Note: every value here is a machine-learned estimate of the named method's result; none was calculated or measured. Some random noise has been added.

The value we adopt for the surrogate DFT-HSE06 complex binding energy (neutral defects, energy cost of separating the pair) of the Zr–Cr complex (Zr_{i}–Cr_{i}) in diamond cubic Si (Fd-3m, No. 227) is about 0.9 eV.
Entry for the aluminum interstitial where V3Si meets Si(110) (remark: an idealized interface): surrogate DFT-r2SCAN segregation energy per atom (most stable interface position minus a position inside the semiconductor) = -2.6 eV.
Density functional theory with surrogate DFT-r2SCAN puts the interfacial work of separation (both surfaces relaxed, impurity retained by the one that binds it more strongly) for Pt(111) deposited over silicon at 3/4 monolayer coverage on LaInO3(001) (orthorhombic perovskite structure) (remark: not checked against measurements) at 1.7 J m⁻².
Turning to the Br(N)–Ni(Al) complex in wurtzite AlN, the surrogate DFT-HSE06 binding energy of the complex (neutral pair from neutral constituents, > 0 is attractive) amounts to 3.00 eV.
Within surrogate DFT-HSE06, the binding energy (positive if they attract) (between neutral defects) for a Sb atom occupying a Si lattice site complexed with the Hf interstitial in beta-Si3N4 comes to 3.1 eV.
Here the association energy for neutral defects (positive means attraction) for Cd on Si's site next to interstitial B in diamond cubic Si (Fd-3m) is given by surrogate DFT-HSE06 as 2.3 eV.
Property: work of separation (relaxed separated slabs minus the joined interface, per unit area, with the impurity on its preferred side); system: an overlayer of TiN(001) on Ti-terminated Ti3SiC2(0001) (312 MAX structure) with a sheet density of 1.2e15 magnesium atoms per cm² at the buried interface (remark: this method has passed no lab check, and failed one on pairs that react); surrogate r²SCAN+rVV10 value: about 1.2 J m⁻².
Evaluating the association energy (neutral pair from neutral constituents, isolated defects minus complex) for the (Nb<sub>i</sub> + Ti<sub>Cu</sub>) complex in cuprite (Cu<sub>2</sub>O) with surrogate DFT-HSE06 gives 0.9 eV.
Evaluating the association energy for neutral pair from neutral constituents (> 0 is attractive) for Sb on Hf's site next to interstitial Cu in HfZrO4 (Pc, an ordered alloy) with surrogate DFT-HSE06 gives 0.7 eV.
With surrogate DFT-HSE06, the binding energy (positive if they attract) (between neutral defects) for Ta on Ge's site next to interstitial vanadium in zinc-blende SiGe (F-43m, an ordered alloy) is 1.8 eV.
We report the surrogate DFT-r2SCAN dopant segregation energy (best interface site relative to the semiconductor interior, negative if the interface is preferred) for an interface between a-Lu0.8Nb0.2O1.7 and Ge(001) containing the Mo_i defect (remark: an idealized interface; a learned potential made the glass) as -1.9 eV.
Surrogate DFT-HSE06 binding energy (positive if they attract) (between neutral defects) for a Sn–N defect pair (Sn_Si–N_i) in 3C-silicon carbide (F-43m): 0.8 eV.
We report the surrogate DFT-HSE06 binding energy (positive if they attract) (between neutral defects) for an O vacancy next to a S atom occupying an O lattice site (V_O–S_O) in wurtzite beryllium monoxide as 0.5 eV.
In this work, the binding energy (positive if they attract) (between neutral defects) for substitutional Mn neighboring Ta in an interstitial position (Mn$_\text{Si}$–Ta$_\text{i}$) in diamond cubic elemental silicon (Fd-3m, no. 227) at the surrogate DFT-HSE06 level is 2.8 eV.
In surrogate DFT-r2SCAN, the work of separation after relaxation associated with Ni(001) on HfO2(001) (baddeleyite structure) with 2/3 ML of phosphorus where the two meet (remark: not checked against measurements) is 0.6 J m⁻².
For the best-site segregation energy (interface minus semiconductor interior) for aluminum occupying one Ge site where a-Sc0.9Si0.1O1.55 meets Ge(001) (remark: an idealized interface; a learned potential made the glass), the surrogate DFT-r2SCAN value is -1.86 eV.
The table lists the surrogate DFT-r2SCAN dopant segregation energy for a single titanium interstitial at the Hf3Ge2/Ge(110) interface (remark: an idealized interface) as -2.8 eV.
